# A fitted model's guesses for known or invented materials

ML-r2SCAN run on MgPd contact on AlGaN₂(0001̄) finished: interfacial energy = 1.77 J/m2
ML-r2SCAN run on MgGa₂ contact on SiGe(110) finished: interfacial energy = 0.69 J/m2
ML-r2SCAN run on TiAl contact on GaN(101̄0) finished: interfacial energy = -0.27 J/m2
ML-r2SCAN run on WP2 on Si(001) finished: interfacial energy = 1.41 J/m2
ML-r2SCAN run on V2C on ZnS(110) finished: interfacial energy = 1.36 J/m2
ML-r2SCAN run on Gd₃Si₅ contact on InAlAs₂(110) finished: interfacial energy = -0.03 J/m2
ML-r2SCAN run on YZn contact on GaN(101̄0) finished: interfacial energy = -0.51 J/m2
ML-r2SCAN run on ErPt₂ contact on O-terminated diamond(100) finished: interfacial energy = -3.45 J/m2
ML-r2SCAN run on NbPt₂ contact on N-terminated diamond(110) finished: interfacial energy = 5.07 J/m2
ML-r2SCAN run on WSi₂ contact on InGaAs₂(001) finished: interfacial energy = 1.97 J/m2
ML-r2SCAN run on Ca₂In contact on InAs(100) finished: interfacial energy = -1.26 J/m2
ML-r2SCAN run on WN contact on Si(111) finished: interfacial energy = -1.69 J/m2
ML-r2SCAN run on Mg₂Cu contact on 6H-SiC(0001) finished: interfacial energy = 1.47 J/m2
ML-r2SCAN run on TaSi2 on diamond(111) finished: interfacial energy = 3.62 J/m2
ML-r2SCAN run on NbB₂ contact on diamond(100) finished: interfacial energy = 4.27 J/m2
ML-r2SCAN run on Tm contact on AlGaAs₂(110) finished: interfacial energy = -2.83 J/m2
ML-r2SCAN run on Nb contact on ZnSe(001) finished: interfacial energy = 0.27 J/m2
ML-r2SCAN run on NiB contact on AlGaAs₂(110) finished: interfacial energy = 0.96 J/m2
ML-r2SCAN run on CuAl contact on 4H-SiC(0001̄) finished: interfacial energy = 1.97 J/m2
ML-r2SCAN run on Pd2Si on InGaAs2(110) finished: interfacial energy = 0.85 J/m2
ML-r2SCAN run on LaGa2 on SiGe(001) finished: interfacial energy = 0.37 J/m2
ML-r2SCAN run on V₃Rh contact on CdTe(001) finished: interfacial energy = 1.29 J/m2
ML-r2SCAN run on Ti₅Si₃ contact on ZnO(0001̄) finished: interfacial energy = -2.13 J/m2
ML-r2SCAN run on Ta on c-BN(001) finished: interfacial energy = 3.10 J/m2
ML-r2SCAN run on VN contact on CdS(101̄0) finished: interfacial energy = 0.56 J/m2
ML-r2SCAN run on Au5Sn on AlP(001) finished: interfacial energy = 0.37 J/m2
ML-r2SCAN run on Ta₂Ni contact on AlP(001) finished: interfacial energy = 0.78 J/m2
ML-r2SCAN run on Ta₂Co contact on ZnO(0001̄) finished: interfacial energy = -1.92 J/m2
ML-r2SCAN run on ErSb on InGaAs2(001) finished: interfacial energy = 0.05 J/m2
ML-r2SCAN run on Hf₅Sn₃ contact on AlGaN₂(0001) finished: interfacial energy = 0.39 J/m2
ML-r2SCAN run on Zr₅Ge₃ contact on AlGaAs₂(001) finished: interfacial energy = 0.23 J/m2
ML-r2SCAN run on LaSi contact on CdS(0001̄) finished: interfacial energy = -2.00 J/m2